Approximate values: calculated results with some random noise added.

Approximate PBE0 | Zr on Al's site next to interstitial N in wurtzite AlN (P63mc) | (0/2-) transition level above the valence band | 5.5 eV
Approximate r²SCAN upper bound for the barrier height of long-range 3-D migration for Sn<sub>i</sub> migration in aluminium nitride (AlN) (P6<sub>3</sub>mc, wurtzite, charge state 0) (remark: r2SCAN's barrier changed by +0.33 eV from the smaller supercell to the larger, so it may not be converged in the cell's size): 1.80 eV.
For the unrelaxed separation energy per unit area of 1L-TiS<sub>3</sub>/W (110) (remark: the sheet didn't stay whole), approximate r2SCAN+rVV10 yields 5.42 J/m^2.
For the Tm<sub>0.9</sub>Y<sub>0.1</sub>O<sub>1.5</sub>/GaN heterojunction (remark: a learned potential made the glass; this method failed a lab check: barrier for electrons; 4f levels left out), approximate r2SCAN with hybrid band edges gives the electron injection barrier as about 1.41 eV.
Using approximate HSE, we find that the association energy for E<sub>F</sub> = E<sub>v</sub> + E<sub>g</sub>/2 (energy cost of separating the pair) for B on Si's site next to interstitial H in 3C-SiC (F-43m) is about 1.87 eV.
For 1L-α-In<sub>2</sub>Se<sub>3</sub> (octahedral In down)/VS<sub>2</sub>, we find the approximate r2SCAN+rVV10 unrelaxed separation energy per unit area to be about 0.16 J/m^2.
In approximate r2SCAN+rVV10 with HSE06 band edges, the conduction band step from SnO to AlOCl associated with AlOCl on SnO is 0.37 eV.
The approximate HSE functional places the metastable (-/2-) double acceptor level below the conduction band for Ge on Y's site next to N on O's site in cubic Y2O3 (Ia-3) at about 1.64 eV.
System: the Si-on-Si<sub>0.75</sub>Ge<sub>0.25</sub>(001) heterojunction with Te incorporated on an interfacial Ge or Si lattice site (areal density 1.66 × 10¹⁴ cm⁻²) (remark: the alloy is an ordered stand-in); functional: approximate r²SCAN; energy difference ΔE (Si site in the bulk-like region of Si<sub>0.75</sub>Ge<sub>0.25</sub> minus main interfacial site): 0.1 eV.
Using approximate r2SCAN+rVV10 with HSE06 band edges, we find that the conduction band step from SrSb<sub>2</sub>O<sub>6</sub> to TiO<sub>2</sub> for P42/mnm TiO2(101) on P-31m SrSb2O6(11-20) is about 0.60 eV.
This section concerns 1L-arsenene/1L-PtO<sub>2</sub> (remark: this method failed a lab check: barrier for holes), whose valence band step from arsenene to PtO<sub>2</sub> in approximate r2SCAN+rVV10 with HSE06 band edges is -1.78 eV.
Method: approximate r2SCAN+rVV10 with HSE06 band edges; property: conduction band step from PbI<sub>2</sub> to WSTe; structure: 1L-WSTe/1L-PbI<sub>2</sub>; value: about 1.52 eV.
When 1L-ZrSe<sub>2</sub>/1L-WSeS (remark: this method failed a lab check: barrier for holes) is treated with approximate r2SCAN+rVV10 with HSE06 band edges, the valence band step from ZrSe<sub>2</sub> to WSeS is about -0.06 eV.
We report the approximate r2SCAN+rVV10 unrelaxed separation energy per unit area for 1L-GaSe/Cd (10-10) as about 0.31 J/m^2.
The approximate HSE functional places the association energy for n-type limit, E<sub>F</sub> = E<sub>c</sub> (energy cost of separating the pair) for a C-on-N substitution neighboring a Fe-on-Ga substitution in hexagonal gallium mononitride at about -1.22 eV.
